Zr2CoCu in P4/mmm by ML-r²SCAN => shear modulus 50 GPa
Au4ReTi3TaMg3(11-1) slab in C2/m by ML-r²SCAN => surface formation energy 1.6 J/m^2
glassy Ge0.69Hf0.31O0.819N0.787 by ML-r²SCAN+rVV10 (remark: a learned potential made the glass) => energy of formation ΔEf -1.5 eV atom⁻¹
CeTh3O8 in Pm-3m, (111) surface by ML-r²SCAN => ionization potential 6.2 eV
amorphous Si54Zn35Nb11 oxide by ML-r²SCAN with HSE06's shift (remark: a learned potential made the glass; this method failed a lab check) => predicted Tauc band gap 4.7 eV
La31Zn in Pm-3m by ML-r²SCAN => formation energy per atom 0.0 eV atom⁻¹
Rh6Ti5Sc in Cmmm by ML-r²SCAN => Drude plasma frequency 4.3 eV
face-centered cubic Al(110)/anti-K2NiF4-type Ca4Bi2O(001) interface by ML-r²SCAN+rVV10 with HSE06 band edges (remark: this method failed a lab check) => n-SBH 0.7 eV
diamond(110)–Ti3Pt interface by ML-r²SCAN => energy per unit interface area 2.8 J/m^2
glassy Si11Te80S9 by ML-HSE (remark: a learned potential made the glass) => predicted gap without tail states 1.4 eV
glassy (Lu2O3)0.299(ZrO2)0.519(MgO)0.182 by ML-r²SCAN+rVV10 (remark: a learned potential made the glass) => energy of formation ΔEf -3.6 eV atom⁻¹
glassy Ge21Sb46Se33 by ML-r²SCAN+rVV10 (remark: a learned potential made the glass) => energy of formation ΔEf 0.0 eV atom⁻¹
Pd8Ag4ThCs2 in P-4 by ML-r²SCAN+rVV10 => predicted electronic band gap 0.0 eV
La3AsN2 in C222 by ML-HSE => predicted electronic band gap 0.6 eV
PtMgSe2(114) slab in Immm by ML-r²SCAN+rVV10 => work function Φ 5.1 eV
1L BiOBr contacted by Nb2CS2 by ML-r²SCAN+rVV10 => work of separation without relaxation 0.2 J/m^2
Cd(0001)–baddeleyite-type ZrO2(001) interface by ML-r²SCAN+rVV10 with HSE06 band edges => n-SBH 0.9 eV
Pt3Sn(111) on ZrO2(110) (polar orthorhombic hafnia structure) by ML-r²SCAN+rVV10 (remark: this method failed a lab check) => separation work 1.5 J/m^2
SnSrCo4Mn2(10-17) slab in R-3m by ML-r²SCAN => surface formation energy 1.2 J/m^2
Sn3Sc9Yb9Ge3O4 in Pmma by ML-r²SCAN => predicted electronic band gap 0.0 eV
Ga2SrSi2 in P63/mmc by ML-HSE => predicted electronic band gap 0.0 eV
stack of two NiI2 monolayers by ML-r²SCAN+rVV10 (remark: this method failed a lab check) => work of adhesion (Wad) 0.23 J/m^2
glassy Si0.7La0.2Al0.1O0.586N0.843 by ML-r²SCAN with HSE06's shift (remark: a learned potential made the glass; this method failed a lab check) => predicted Tauc band gap 4.5 eV
Bi24Sb2O41 in P222, (011) surface, from the bulk band edges by ML-r²SCAN => ionization potential 5.4 eV
SiTeS in P-1 by ML-HSE => predicted electronic band gap 2.2 eV
ZnS(001)–AuSn interface by ML-r²SCAN with HSE06 band edges (remark: this method failed a lab check) => n-SBH 1.5 eV
Cr2Ba3Se6 in R-3c by ML-r²SCAN => shear modulus 26 GPa
Ni5Zn5EuCa5 in Cm by ML-r²SCAN+rVV10 => shear modulus 26 GPa
BaZnCo2 in R-3m, (01-18) surface by an ML model of the study of adsorption in HSE06+D4 (starting from r²SCAN's structures) => HSE06+D4 adsorption energy of hydrogen -0.7 eV
ScPdCu in Cmcm by ML-r²SCAN => predicted electronic band gap 0.0 eV
V2Ti2ScN3 in P63/mmc by ML-r²SCAN+rVV10 => formation energy per atom -1.5 eV atom⁻¹
Pd2Ga on O-terminated diamond(001) by ML-r²SCAN => energy per unit interface area -0.9 J/m^2